Estimates from a network trained on simulations:

ML-r2SCAN predicts that AuRh2FeTi2Mg3 (I4/mmm, tetragonal) has a ħω_p (max) of 3.40 eV. ML-r2SCAN predicts that Zn5PtGa6 (P2/m, monoclinic) has a ħω_p (max) of 7.49 eV. ML-r²SCAN+rVV10 gives Ga5Sc3 (Pnma, orthorhombic) a ħω_p (max) of 2.93 eV. ML-r2SCAN gives CoCa4As (Pnma, orthorhombic) a ħω_p (max) of 1.46 eV. ML-r2SCAN predicts that Zn32B2RhO36 (I4/mmm, tetragonal) has a ħω_p (max) of 1.12 eV. ML-r2SCAN gives Rb2AlGe4Au6 (Pmmn) a ħω_p (max) of 4.13 eV. ML-r²SCAN+U gives Fe2YO4 (C2/m, monoclinic) a ħω_p (max) of 3.09 eV. ML-r2SCAN gives Rh4GeIn5 (P4/mmm, tetragonal) a ħω_p (max) of 4.82 eV. ML-r2SCAN predicts that Zn3AuCa4 (C2/c, monoclinic) has a ħω_p (max) of 4.51 eV. ML-r2SCAN gives Mo2Ba3As4 (Cm, monoclinic) a ħω_p (max) of 1.97 eV. ML-r2SCAN gives La3PdAg (P21/m) a ħω_p (max) of 2.53 eV. ML-r2SCAN gives Ca6Y4Si10Sn5 (C222_1, orthorhombic) a ħω_p (max) of 2.55 eV. ML-r²SCAN+rVV10 gives Te6As6Pt2RhS12 (I4/mmm, tetragonal) a ħω_p (max) of 2.83 eV. ML-r²SCAN+rVV10 gives VMnRbTe3 (P-3m1, trigonal) a ħω_p (max) of 1.32 eV. ML-r²SCAN+rVV10 predicts that AuTi3N (Cmcm, orthorhombic) has a ħω_p (max) of 3.59 eV. ML-r2SCAN gives MoV5In4 (P4/mmm) a ħω_p (max) of 2.88 eV.